This document contains no calculations or measurements, only machine-learned estimates of what each named method would give. Some random noise has been added.

In this work, the interface segregation energy for substitutional Zn at an interface site in the Re/Si(001) stack (remark: an idealized interface) at the surrogate r2SCAN level is -2.2 eV.
Property: segregation energy (energy change on moving the dopant from inside the semiconductor to its most stable interface site); system: interstitial Mn where Lu meets Si(001) (remark: an idealized interface); surrogate r2SCAN value: -2.3 eV.
We consider Au at an interstitial site at the Si(111) face beneath a layer of IrGe (MnP type) (remark: an idealized interface), for which the surrogate r2SCAN segregation energy (final minus initial energy as the dopant leaves the semiconductor interior for the best interface site) is about -2.28 eV.
The segregation energy that surrogate r2SCAN assigns to the Zn/Si(111) heterointerface hosting an interstitial Pt atom (remark: an idealized interface) is about -2.2 eV.
The surrogate r2SCAN dopant segregation energy for Mg on a host lattice site at the plane of contact between a-Ta0.9Nb0.1O2.5 and Si(001) (remark: an idealized interface; a learned potential made the glass) is -1.7 eV.
Here the interface segregation energy for Al at an interstitial site where PdSi meets Ge(111) (remark: an idealized interface) is given by surrogate r2SCAN as -3.5 eV.
